an ML model of the study of adsorption in HSE06 (starting from r2SCAN's structures) predicts that a (201̄) slab of monoclinic calcium metaphosphate [C2/m] has an OH adsorption energy (HSE06) of 2.3 eV. ML-DFT-r2SCAN gives orthorhombic Mg₂AlAsN₄ [C222] a high-frequency dielectric constant ε∞ (r2SCAN) of 4.4. ML-r2SCAN+D3 predicts that amorphous Sn25Si29S26Te20 (remark: a learned potential made the glass) has an estimated energy gap excluding band tails of 1.5 eV. ML-DFT-PBEsol gives tetragonal La₂OMg₂ [I4/mmm] an estimated band gap of 0.0 eV. ML-r2SCAN+rVV10 gives BiAuBr6 [P-1] an effective mass (holes) of 2.6 m₀. ML-DFT-r2SCAN predicts that a (010) slab of orthorhombic CaNb₂S₄ [Pbcm] (from the bulk band edges) has a VBM depth below vacuum of 1.8 eV. ML-r2SCAN with HSE06 band edges predicts that TiZn₂ on gallium arsenide (100) (remark: this method failed a lab check) has an Ec − EF at the interface of 0.5 eV. ML-DFT-r2SCAN gives orthorhombic LaPdIn₄ [Cmcm] a room-temperature resistivity of 26 μΩ·cm. ML-DFT-r2SCAN gives tetragonal Ba₃LaAg₄ [P4/mmm] an enthalpy of formation of -0.2 eV per atom. ML-DFT-r2SCAN gives orthorhombic Y₃Al₂Ge₂ [Immm] a ħω_p of 3.1 eV. ML-HSE06 + SOC predicts that the Cd₀.₁₂₅Mg₀.₈₇₅Se₀.₈₇₅Te₀.₁₂₅/In₀.₂₅Ga₀.₇₅As₀.₇₅Sb₀.₂₅ heterojunction, coherently strained to (001)-oriented In₀.₇₅Al₀.₂₅As (remark: this method failed a lab check) has a conduction band offset Ec(In₀.₂₅Ga₀.₇₅As₀.₇₅Sb₀.₂₅) − Ec(Cd₀.₁₂₅Mg₀.₈₇₅Se₀.₈₇₅Te₀.₁₂₅) of -0.8 eV. ML-r2SCAN+rVV10 gives dilute-limit Ge incorporation in rhombohedral tin [R3̄m] a dissolution energy from the elemental solute of 0.5 eV. ML-r2SCAN+rVV10 with HSE06 band edges gives Cmcm InBr(010) on Pnma GeS(100) a valence band offset Ev(InBr) − Ev(GeS) of 0.5 eV. ML-DFT-r2SCAN predicts that Mn in Ag at 400 K has a segregation free energy at grain boundaries (ΔF_seg) of 0.0 eV. ML-r2SCAN with HSE06's shift predicts that amorphous Ge50Si7S28Te15 (remark: a learned potential made the glass; this method failed a lab check) has an estimated Eg (Tauc) of 0.6 eV. ML-DFT-r2SCAN gives hexagonal Ti₅Sb₃S [P6₃/mcm] a bulk modulus of 119 GPa.